Within ML-r2SCAN+rVV10, Ba3RaMg2Sn2O2 [C2] is found to have a C$_{11}$ of 71 GPa.